| compound | symmetry | system | functional | remark | result |
|---|---|---|---|---|---|
| Ir2TaTi5 | P-4m2 | Ti–Ir exchange defect, charge: 0 | ML-r²SCAN | - | antisite pair formation energy (nearby sites) 1.06 eV |
| TaHoSr2O6 | Fm-3m | - | ML-DD-RSH-CAM with spin-orbit coupling | 4f levels left out | estimated E_gap 6.51 eV |
| Tl4Ca3ZrO2F10 | P4/mmm | - | ML-r2SCAN+rVV10 | - | heat of formation -3.21 eV atom⁻¹ |
| (101) ZnCu4Ni7 surface | P-1 | - | ML-RPBE | - | E_ad of N using RPBE 0.00 eV |
| Ti-terminated Ti5Si3(0001)–Ga(010) interface | - | - | ML-r2SCAN+rVV10 | this method failed a lab check | interface separation energy 2.73 J/m^2 |
| AgPt2Nb3 | P4/mmm | - | ML-r²SCAN | - | heat of formation -0.41 eV atom⁻¹ |
| amorphous Si42Sn27S31 | - | - | ML-r2SCAN+rVV10 | a learned potential made the glass | Young's modulus 49.6 GPa |
| AlIn5Sr6 | Cmmm | Al–In exchange defect, charge: 0 | ML-r²SCAN | - | antisite pair formation energy (nearby sites) 0.00 eV |